# Machine-learning estimates (not first-principles results)

Q: What does ML-r²SCAN give for TaPd8AuSeS3 in Cmcm?
A: The room-temperature resistivity is 75 micro-ohm cm.

Task: estimate the ML-DD-r2SCANH with spin-orbit coupling result for Tl3La2NpTe6 in C2/m.
Answer: predicted energy band gap 1.52 eV

Q: What does ML-r²SCAN give for the (001) surface of AlPt₃Si in P4mm?
A: The surface energy is 1.44 J m-2.

Q: What does ML-r²SCAN give for ordered Cs₀.₅RbK₀.₅TeO₃ in P321?
A: The ion-clamped dielectric constant (r²SCAN) is 2.71.

Task: estimate the ML-r²SCAN result for Ca28Sc8Cu7PdAu4 in P4bm.
Answer: room-temperature resistivity 76 micro-ohm cm

Q: What does ML-r2SCAN+rVV10 give for non-crystalline Al₀.₈₂B₀.₁₈O₁.₅ (remark: a learned potential made the glass)?
A: The density is 2.99 g cm⁻³.

Q: What does ML-r²SCAN give for Ba₄AgGa₃ in P3̄m1?
A: The E_form is -0.36 eV atom⁻¹.

Task: estimate the ML-r2SCAN+rVV10 result for the (111) surface of BaSrSi in F4̄3m.
Answer: surface energy 0.53 J m-2

Task: estimate the ML model of the study of a defect (r2SCAN, against HSE06's band edges) result for an Auᵢ center in BaCeO₃ in Amm2 (remark: further charges may be stable).
Answer: ΔH_f of the defect at E_F = E_VBM + E_g/2 in its most favorable growth limit 3.51 eV

Q: What does ML-HSE give for an I(S) center in KSmS₂ in R3̄m (remark: further charges may be stable; 4f levels left out)?
A: The (0/+) CTL above the VBM is 3.08 eV.

Q: What does ML-HSE give for ZnSe3I4Cl4 in P21?
A: The predicted energy band gap is 2.19 eV.

Q: What does ML-r2SCAN+rVV10 give for CdInSiTeAsSe3 in I222?
A: The compression modulus is 28.4 GPa.

Task: estimate the ML-HSE06+SOC result for In0.125Al0.125Ga0.75As/GaAs0.9375P0.0625 on GaAs(001) (remark: this method failed a lab check).
Answer: conduction band offset of GaAs₀.₉₃₇₅P₀.₀₆₂₅ with respect to In₀.₁₂₅Al₀.₁₂₅Ga₀.₇₅As 0.06 eV

Task: estimate the ML-r²SCAN result for GdZr₈ScN₁₁ in Cmcm.
Answer: shear elastic modulus 154 GPa

Task: estimate the ML-r²SCAN result for the (101) surface of NiAl₂Si in Pnma.
Answer: work function φ 4.39 eV

Q: What does ML-r2SCAN+rVV10 give for amorphous Al52Ti44Ge4 oxide (remark: a learned potential made the glass)?
A: The density is 3.61 g cm⁻³.